Estimates, from a fitted model

For each compound: ML-estimated total thermal conductivity [W/(m K)]; ML-estimated formation enthalpy [eV/at.]; ML-estimated average volume per atom [Å³]; ML-estimated bulk modulus K [GPa]
CsKZnFeSb2 = 1.21, -0.41, 31.7, 23.4
Rb0.7Cs0.3Ag5Te3 (rubidium cesium silver telluride) (P4_2/mnm) = 0.178, -0.35, 27.1, 34.2
Sr3CN3 = 2.51, -0.84, 18.63, 56
AlGeP3 = 5.6, -0.34, 18.47, 81
RbSn2Cl5 (rubidium tin chloride) = 0.57, -1.41, 29.2, 17.2
ScAgS2 (scandium silver sulfide) = 1.37, -1.43, 19.86, 69
Cu0.024Ag0.006As1.94Te2.94 = 1.04, -0.05, 28.4, 32.4
Sr4NdIn3O10 = 1.57, -2.69, 15.29, 112